Estimated by a model fitted to DFT

Q: What does ML-estimated HSE06 give for Hf_Mo–Ni_i in 2H-molybdenum(IV) sulfide (P63/mmc, hexagonal)?
A: The association energy (Hf_Mo′ + Ni_i• -> (Hf_Mo–Ni_i)×, > 0 is attractive) is 0.87 eV.

Task: estimate the ML-HSE06 result for Si_Hf–Cu_i in ferroelectric orthorhombic hafnium dioxide.
Answer: association energy (Si_Hf• + Cu_i•• -> (Si_Hf–Cu_i)•••, > 0 is attractive) 0.97 eV

Task: estimate the ML-estimated HSE06 result for Co diffusing interstitially in gallium monoarsenide (F-43m, cubic) (zinc-blende, 3+ charge state).
Answer: migration barrier 1.2 eV

Task: estimate the surrogate HSE06 result for Hf migration by the interstitial mechanism in SnO (P4/nmm) (tetragonal, charge +4).
Answer: migration barrier 1.25 eV